Surrogate-model predictions

| compound | theory | remark | work of separation [J/m²] |
|---|---|---|---|
| Cu(111) deposited on CoSi2(110) (fluorite type) | ML-r2SCAN+rVV10 | this method has passed no lab check, and failed one on pairs that react | 3.18 |
| Hf(0001) deposited on AlF3(10−10) (rhombohedral trifluoride type) | ML-r2SCAN+rVV10 | this method failed a lab check: a work of adhesion's change between two substrates | 1.71 |